Predictions of a model fitted to DFT for known or invented materials

With ML-r²SCAN, we obtain for a dilute Ba solute in W (Pm-3n) an E_sol relative to the pure solute element of 7.35 eV. Calculations on a dilute Zr impurity in Rh with ML-r²SCAN yield an E_sol relative to the pure solute element of -2.34 eV. Calculations on a dilute W impurity in hexagonal La (P63/mmc) with ML-r²SCAN yield an E_sol relative to the pure solute element of 1.89 eV. Calculations on a dilute Co solute in Ru (P63/mmc) with ML-r²SCAN yield an E_sol relative to the pure solute element of 0.57 eV. With ML-r²SCAN, we obtain for a dilute S impurity in Au an E_sol relative to the pure solute element of 1.44 eV. With ML-r²SCAN, we obtain for a dilute As solute in Cu (Fm-3m) an E_sol relative to the pure solute element of 0.36 eV. Calculations on a dilute Sn impurity in Al with ML-r²SCAN yield an E_sol relative to the pure solute element of 1.14 eV. Calculations on a dilute Sn impurity in hexagonal Te (P63/mmc) with ML-r²SCAN+rVV10 yield an E_sol relative to the pure solute element of -0.33 eV.